Surrogate-model predictions

{"compound": "YPt3 (100) deposited on SrPd2 (111)", "method": "ML-r2SCAN+rVV10", "ideal work of separation (W_sep) [J/m^2]": 2.8}
{"compound": "As (0001) deposited on AlTi4N3 (0001)", "method": "ML-r2SCAN+rVV10", "ideal work of separation (W_sep) [J/m^2]": 2.9}
{"compound": "Pa-3 PtP2(100) on Pbca PdSe2(001)", "method": "ML-r2SCAN+rVV10", "ideal work of separation (W_sep) [J/m^2]": 0.9}
{"compound": "R-3c Ti2O3(0001) on P-31m Ta2N(0001)", "method": "ML-r2SCAN+rVV10", "ideal work of separation (W_sep) [J/m^2]": 3.5}
{"compound": "MoB2 (10-14) deposited on Sb2Te (0001)", "method": "ML-r2SCAN+rVV10", "ideal work of separation (W_sep) [J/m^2]": 1.2}
{"compound": "Ni3Se2 (11-20) deposited on TiSi2 (001) (Fddd)", "method": "ML-r2SCAN+rVV10", "ideal work of separation (W_sep) [J/m^2]": 3.8}
{"compound": "I4/m Ti4O5(101) on Im-3m Li(110)", "method": "ML-r2SCAN+rVV10", "ideal work of separation (W_sep) [J/m^2]": 2}
{"compound": "Cmcm TiSi2(010) on I4/mcm Ta5Ge3(110)", "method": "ML-r2SCAN+rVV10", "ideal work of separation (W_sep) [J/m^2]": 4.1}
{"compound": "tetragonal HfO2 (001) deposited on BaH2 (100)", "method": "ML-r2SCAN+rVV10", "ideal work of separation (W_sep) [J/m^2]": 1.3}
{"compound": "Cu (110) deposited on Mo2C (010)", "method": "ML-r2SCAN+rVV10", "ideal work of separation (W_sep) [J/m^2]": 3.5}
{"compound": "Ca (001)/orthorhombic perovskite-structured YAlO3 (100) interface", "method": "ML-r2SCAN+rVV10", "remark": "this method failed a lab check: a work of adhesion's change between two substrates", "separation work [J/m^2]": 1.2}
{"compound": "PdCoO2 (01-12) deposited on MoO3 (100)", "method": "ML-r2SCAN+rVV10", "remark": "this method failed a lab check: work of separation", "ideal work of separation (W_sep) [J/m^2]": 0.7}
{"compound": "Cmcm Hf3AlN(021) on P63/mmc AlTi4N3(0001)", "method": "ML-r2SCAN+rVV10", "ideal work of separation (W_sep) [J/m^2]": 4.1}
{"compound": "Sb (0001)/X2 oxyorthosilicate-structured Y2SiO5 (001) interface", "method": "ML-r2SCAN+rVV10", "remark": "this method failed a lab check: a work of adhesion's change between two substrates", "separation work [J/m^2]": 0.4}
{"compound": "Ta2C (01-11) deposited on InGaAs2 (001) [zincblende (100)]", "method": "ML-r2SCAN+rVV10", "remark": "this method failed a lab check: work of separation", "ideal work of separation (W_sep) [J/m^2]": 1.9}
{"compound": "LiH (100) deposited on Rb2S (111)", "method": "ML-r2SCAN+rVV10", "ideal work of separation (W_sep) [J/m^2]": 0.2}
{"compound": "LiBr (100) deposited on Cs2PtC2 (10-10)", "method": "ML-r2SCAN+rVV10", "ideal work of separation (W_sep) [J/m^2]": 0.2}
{"compound": "Cs (110) deposited on CoSi2 (111)", "method": "ML-r2SCAN+rVV10", "ideal work of separation (W_sep) [J/m^2]": 1.1}
{"compound": "Cu2GeTe3 (010) deposited on Th3N4 (0001)", "method": "ML-r2SCAN+rVV10", "remark": "this method failed a lab check: work of separation", "ideal work of separation (W_sep) [J/m^2]": 0.8}
{"compound": "Ge2Sb2Te5 (0001) deposited on DyCl3 (010)", "method": "ML-r2SCAN+rVV10", "ideal work of separation (W_sep) [J/m^2]": 0.2}
{"compound": "Au(001) on TiSi2(111) (C54 structure)", "method": "ML-r2SCAN+rVV10", "remark": "this method has passed no lab check, and failed one on pairs that react", "separation work [J/m^2]": 2.3}
{"compound": "MnSb (10-10) deposited on CdTe (110)", "method": "ML-r2SCAN+rVV10", "remark": "this method failed a lab check: work of separation", "ideal work of separation (W_sep) [J/m^2]": 0.5}
{"compound": "P63/mmc Dy(0001) on Cmcm NbB(001)", "method": "ML-r2SCAN+rVV10", "ideal work of separation (W_sep) [J/m^2]": 3.6}
{"compound": "Ta2Se3 (10-1) deposited on Mo5Ge3 (100)", "method": "ML-r2SCAN+rVV10", "ideal work of separation (W_sep) [J/m^2]": 1.2}
{"compound": "YPt2 (100) deposited on NbB2 (0001)", "method": "ML-r2SCAN+rVV10", "ideal work of separation (W_sep) [J/m^2]": 4.4}
{"compound": "Gd2BiO2 (101) deposited on MoP (10-11)", "method": "ML-r2SCAN+rVV10", "ideal work of separation (W_sep) [J/m^2]": 1.9}
{"compound": "AgMg(110) on MoO3(100) (molybdite structure)", "method": "ML-r2SCAN+rVV10", "remark": "this method failed a lab check: a work of adhesion's change between two substrates", "separation work [J/m^2]": 2.1}
{"compound": "Hf (0001)/anti-CdI2-structured Ta2C (01−12) interface", "method": "ML-r2SCAN+rVV10", "remark": "this method has passed no lab check, and failed one on pairs that react", "separation work [J/m^2]": 4}
{"compound": "TiSi (110) deposited on YN (100)", "method": "ML-r2SCAN+rVV10", "remark": "this method failed a lab check: work of separation", "ideal work of separation (W_sep) [J/m^2]": 1.4}
{"compound": "P63/mmc Be(10-10) on Fm-3m Ni(111)", "method": "ML-r2SCAN+rVV10", "ideal work of separation (W_sep) [J/m^2]": 4.5}
{"compound": "Pm-3m Fe4N(111) on P4/mmm FePt(101)", "method": "ML-r2SCAN+rVV10", "ideal work of separation (W_sep) [J/m^2]": 5.1}
{"compound": "TaO2 (100) deposited on RbBr (100)", "method": "ML-r2SCAN+rVV10", "remark": "this method failed a lab check: work of separation", "ideal work of separation (W_sep) [J/m^2]": 0.4}